Compound; Space group; System; Theory; Remark; Result
indium monophosphide (InP); P63mc; In-site Ni; an ML model of the study of a defect (r2SCAN, against HSE06's band edges); further charges may be stable; formation energy of the defect with the Fermi level at mid-gap, under growth conditions that favour it 1.94 eV
Ga7BN8; Cm; interstitial H atom, optimal growth conditions for forming the defect; ML-r2SCAN with HSE06 band edges; further charges may be stable; ΔHf (EF = E_VBM + Eg/2) 1.00 eV
BaCaB2O5; P21/c; B-site Ga, optimal growth conditions for forming the defect; ML-r2SCAN with HSE06 band edges; further charges may be stable; ΔHf (EF = E_VBM + Eg/2) 1.25 eV
MgAl2Se4; R-3m; Al-site Si, optimal growth conditions for forming the defect; ML-r2SCAN+rVV10 with HSE06 band edges; further charges may be stable; ΔHf (EF = E_VBM + Eg/2) 0.79 eV